All values below are estimates from a machine-learned model of what the named method would give, not calculations or measurements. Some random noise has been added.

Estimated r2SCAN interfacial dopant segregation energy for one Sb atom in place of a host Ge atom located at the Ge(001)/amorphous La2O3 boundary (remark: an idealized interface; a learned potential made the glass): -0.9 eV.
The entry for one S atom in an interstitial position and the Ni_i defect on neighbouring sites in SiGe, ordered as zinc blende (the real alloy is random) records the estimated HSE06 neutral complex binding energy as 1.5 eV.
The estimated r2SCAN+rVV10 impurity-modified work of separation for Pt(001) on PtCoO2(01-12) (delafossite structure) with 4.3e14 atoms/cm² of Ti between them (remark: this method has passed no lab check, and failed one on pairs that react) is 2.9 J/m².
We consider a single Au interstitial where PdGe (MnP type) meets Si(001) (remark: an idealized interface), for which the estimated r2SCAN dopant segregation energy is -2.3 eV.
